Calculated results with some random noise added

Crystal; Symmetry; Case; Theory; Remark; Result
α-quartz SiO2; -; C on Si's site next to Ga on Si's site; approximate HSE06; the host may rearrange around C_Si–Ga_Si(+1); transition level above valence band (+1/0) 0.36 eV
polar orthorhombic HfO2; -; nearest-neighbor pair of interstitial O and Ti in place of one Hf atom; approximate HSE06; -; (-3/-4) level measured from the valence band maximum 5.42 eV
4H-SiC; -; single Cl atom replacing C and a single Ti atom replacing Si side by side; approximate HSE06; -; thermodynamic +3/+2 level above the valence band 1.71 eV
beta-Ga2O3; C2/m; 1NN complex of the Sn-on-Ga substitution with an empty O lattice site; approximate HSE06; Sn_Ga–v_O(+3) has rearranged away from the named sites; +3/+1 level, VBM-referenced 1.73 eV